Estimated by a model fitted to DFT

## film of YZn (110) on Li (110)
ML-r2SCAN+rVV10 results
work of separation: 1.52 J/m²

## film of Mo3Si (100) on LaRu2 (100)
ML-r2SCAN+rVV10 results
work of separation: 4.37 J/m²

## film of AlInP2 (100) [zincblende (110)] on SrMg2As2 (0001)
ML-r2SCAN+rVV10 results
work of separation: 0.9 J/m²

## film of LaPb3 (110) on RbBr (100)
ML-r2SCAN+rVV10 results
remark: this method failed a lab check: work of separation
work of separation: 0.4 J/m²

## film of LuS (100) on YCrO3 (001)
ML-r2SCAN+rVV10 results
remark: this method failed a lab check: work of separation
work of separation: 2.4 J/m²

## film of Al (100) on Hf3Si2 (111)
ML-r2SCAN+rVV10 results
work of separation: 3.11 J/m²

## C2/m NbSb2(001) on Ama2 Sr2GeSe4(010)
ML-r2SCAN+rVV10 results
remark: this method failed a lab check: work of separation
work of separation: 1.05 J/m²

## F-43m SiGe(110) on R-3m SnSb2Te4(0001)
ML-r2SCAN+rVV10 results
work of separation: 0.61 J/m²

## film of YGe3 (010) on Tc (10-10)
ML-r2SCAN+rVV10 results
work of separation: 4.11 J/m²

## film of Ni (111) on Al (100)
ML-r2SCAN+rVV10 results
work of separation: 4.07 J/m²

## Fe (110)/rutile-type GeO2 (101)
ML-r2SCAN+rVV10 results
remark: this method failed a lab check: a work of adhesion's change between two substrates
work of separation: 2.53 J/m²

## Ce (001)/ZrN (110)
ML-r2SCAN+rVV10 results
remark: this method has passed no lab check, and failed one on pairs that react
work of separation: 2.86 J/m²

## P6/mmm TiB2(10-12) on P-31m PbSb2O6(11-20)
ML-r2SCAN+rVV10 results
remark: this method failed a lab check: work of separation
work of separation: 3.67 J/m²

## film of FeNi (101) on hexagonal CdSe (0001)A
ML-r2SCAN+rVV10 results
remark: this method failed a lab check: work of separation
work of separation: 1.5 J/m²

## film of YRh2 (100) on NiAs (10-11)
ML-r2SCAN+rVV10 results
work of separation: 3.25 J/m²

## P63/mcm Zr5Al3C(10-10) on Pnma PrScO3(100)
ML-r2SCAN+rVV10 results
remark: this method failed a lab check: work of separation
work of separation: 2.02 J/m²

## film of YB4 (100) on Pt (100)
ML-r2SCAN+rVV10 results
work of separation: 3.97 J/m²

## film of Cu6Sn5 (001) on Cd (0001)
ML-r2SCAN+rVV10 results
work of separation: 1.37 J/m²

## film of TaS3 (10-1) on V (110)
ML-r2SCAN+rVV10 results
work of separation: 3.15 J/m²

## film of SiO2 (101) [I-42d] on BaAgSb (0001)
ML-r2SCAN+rVV10 results
work of separation: 1.71 J/m²

## CuZn (110)/SnO2 (100)
ML-r2SCAN+rVV10 results
remark: this method failed a lab check: a work of adhesion's change between two substrates
work of separation: 1.22 J/m²

## film of Co2FeGa (111) on TaS2 (0001)
ML-r2SCAN+rVV10 results
work of separation: 2.38 J/m²

## I41md TaAs(001) on Fm-3m Rh(111)
ML-r2SCAN+rVV10 results
work of separation: 6.11 J/m²

## Fm-3m SrS(100) on I-42d MgGeAs2(110)
ML-r2SCAN+rVV10 results
work of separation: 0.51 J/m²